Estimated by a model fitted to DFT

Calculations on FeP2(101) on a SrGeTeO6(11-20) substrate with ML-predicted r2SCAN+rVV10 yield a work of separation of 2.01 J m-2.

Calculations on KBr(100) on a BaZrO3(110) substrate with ML-predicted r2SCAN+rVV10 yield a work of separation of 0.42 J m-2.

Calculations on ZrNi3(0001) on a LaN(100) substrate with ML-predicted r2SCAN+rVV10 (remark: this method failed a lab check: work of separation) yield a work of separation of 1.82 J m-2.

With ML-predicted r2SCAN+rVV10, we obtain for ErMg(110) on a Ge(100) substrate (remark: this method failed a lab check: work of separation) a work of separation of 2.45 J m-2.

Calculations on Ta(110) on Sn-ended Zr2SnC(0001) (211 MAX structure) with ML-predicted r2SCAN+rVV10 (remark: this method has passed no lab check, and failed one on pairs that react) yield a work of separation of 3.67 J m-2.

With ML-predicted r2SCAN+rVV10, we obtain for Pd3Te2(010) on a LaCuO3(10-14) substrate a work of separation of 1.32 J m-2.

Calculations on P-3m1 Sb2Te(0001) on F-43m GaP(111)A with ML-predicted r2SCAN+rVV10 (remark: this method failed a lab check: work of separation) yield a work of separation of 0.82 J m-2.

With ML-predicted r2SCAN+rVV10, we obtain for Zr2Si(211) on an In(001) substrate a work of separation of 2.12 J m-2.

With ML-predicted r2SCAN+rVV10, we obtain for Pm-3m SrHg(100) on I4/mmm SrGa4(112) a work of separation of 1.31 J m-2.

With ML-predicted r2SCAN+rVV10, we obtain for In(001) on a GeS2(001) substrate (remark: this method failed a lab check: work of separation) a work of separation of 0.3 J m-2.

With ML-predicted r2SCAN+rVV10, we obtain for Pm-3m FeRh(110) on I-4 ZnIn2Te4(001) (remark: this method failed a lab check: work of separation) a work of separation of 1.69 J m-2.

Calculations on Mo(110) on a RhSi(110) substrate with ML-predicted r2SCAN+rVV10 yield a work of separation of 4.07 J m-2.

Calculations on P-6m2 WN(10-10) on Pm-3m LuMg(100) with ML-predicted r2SCAN+rVV10 yield a work of separation of 3.46 J m-2.

With ML-predicted r2SCAN+rVV10, we obtain for bcc W(110) on a TaSe3(10-2) substrate a work of separation of 2.25 J m-2.

With ML-predicted r2SCAN+rVV10, we obtain for Ni3Se2(10-11) on a PtSb(10-11) substrate a work of separation of 1.42 J m-2.

Calculations on La2BiO2(103) on a ZrS3(001) substrate with ML-predicted r2SCAN+rVV10 (remark: this method failed a lab check: work of separation) yield a work of separation of 0.71 J m-2.